Estimated by a model fitted to DFT

ruthenium (0001)/nickel monosilicide (111) | ML-estimated r²SCAN+rVV10 (remark: this method has passed no lab check, and failed one on pairs that react) | work of separation: 4.68 J/m²